Surrogate-model predictions

Within ML-predicted HSE06, a complex of Ag substituting for Al and a single Hf atom replacing Al at nearest-neighbour separation in θ-Al2O3 [C2/m] (remark: shallow levels aren't counted) is found to have a transition level for +1/0 relative to the VBM of 0.89 eV.